These calculated values have been blurred a little, so none is exact

Task: estimate the approximate r2SCAN result for vacancy-mediated Na_Zn (V_Zn partner) with charge -3 in zinc-blende ZnTe (remark: The guest and the vacancy have formal charges of one sign, so they may repel, and be kept together only by the definition; In r2SCAN a form with the empty site further from the guest, or the host further rearranged, lies up to 0.2 eV below the lowest compact form).
Answer: migration barrier (in all three dimensions) 0.94 eV

Task: estimate the approximate HSE06 result for arsenic at a nitrogen site paired with interstitial fluorine in wurtzite GaN (remark: the host may rearrange around As_N–F_i(+1); As_N–F_i can rearrange into a lower defect; the host may rearrange around As_N–F_i(+3)).
Answer: energy of the +3/+1 transition above the valence band top 0.91 eV

Task: estimate the approximate HSE06 result for a vacancy of O next to a vacancy of O in monoclinic HfO2.
Answer: binding energy (attraction positive) for v_O(-1) + v_O(0) → v_O–v_O(-1) 0.39 eV

Q: What does approximate HSE06 give for the Al_Zr-Y_Hf pair in HfZrO4 [Pc] (an ordered alloy) (remark: the host may rearrange around Al_Zr–Y_Hf(+1))?
A: The transition level above valence band (+1/0) is 0.6 eV.

Task: estimate the approximate HSE06 result for the La_Al-Mg_Al complex in α-Al2O3 (remark: the host may rearrange around La_Al–Mg_Al(+1)).
Answer: transition level for +1/0 relative to the VBM 0.6 eV

Q: What does approximate HSE06 give for a B atom occupying a Si site next to a Ti_Hf substitution in hafnon (HfSiO4)?
A: The complex binding energy with E_F at the conduction band's bottom is -0.56 eV.

Task: estimate the approximate HSE06 result for a complex of Hf at a site normally held by Ga and one Fe atom in place of a host Ga atom at nearest-neighbour separation in β-Ga2O3 [C2/m].
Answer: neutral-state association energy 1.18 eV

Task: estimate the approximate HSE06 result for C on Si's site next to N on C's site in 3C-SiC.
Answer: binding energy of the complex formed via C_Si(0) + N_C(+1) + e⁻ → C_Si–N_C(0) 0.37 eV

Q: What does approximate HSE06 give for beryllium migration by the interstitial mechanism in SnO [P4/nmm] (tetragonal, charge +2)?
A: The migration barrier (within the (0 0 1) plane) is 1.06 eV.

Q: What does approximate HSE06 give for the S_Si-C_i pair in Si-I (remark: S_Si–C_i(0) can rearrange into a lower defect; S_Si–C_i(0) has rearranged away from the named sites; S_Si–C_i can rearrange into a lower defect)?
A: The ε(+1/0) − E_V is 0.1 eV.

Task: estimate the approximate HSE06 result for interstitial H next to interstitial O in InGaZnO4 [P2/m] (an ordered alloy).
Answer: energy gain upon H_i(+1) + O_i(+1) → H_i–O_i(+2) -0.2 eV

Q: What does approximate HSE06 give for a single Ge atom replacing Y paired with the V_Y defect at nearest-neighbour distance in cubic Y2O3 [Ia-3] (remark: the host may rearrange around Ge_Y–v_Y(0))?
A: The neutral-state association energy is 3.03 eV.

Task: estimate the approximate HSE06 result for the N monovacancy next to substitutional Y on the Al site in wurtzite AlN [P63mc] (remark: at or just beyond a band edge in HSE06).
Answer: transition level above valence band (-2/-3) 5.74 eV

Task: estimate the approximate HSE06 result for a complex of an interstitial Li atom and a single C atom replacing O at nearest-neighbour separation in α-quartz SiO2.
Answer: binding energy for C_O(-1) + Li_i(+1) → C_O–Li_i(0) 1.03 eV

Q: What does approximate HSE06 give for interstitial Fe atoms carrying total charge 0 in Si3N4 (β-phase, unpaired electrons: 2)?
A: The migration barrier (along [0 0 1]) is 0.16 eV.

Q: What does approximate HSE06 give for N on Ge's site next to interstitial O in diamond-cubic Ge [Fd-3m]?
A: The energy lowering upon pairing, N_Ge(+1) + O_i(0) → N_Ge–O_i(+1) is 0.59 eV.

Q: What does approximate HSE06 give for a single O vacancy immediately neighbouring the Li_Mg substitutional defect in MgO [Fm-3m]?
A: The binding energy for E_F pinned at mid-gap is 0.49 eV.

Q: What does approximate HSE06 give for Zr on La's site next to interstitial O in hexagonal La2O3 [P-3m1]?
A: The +2/+1 ionization level above the VBM is 0.69 eV.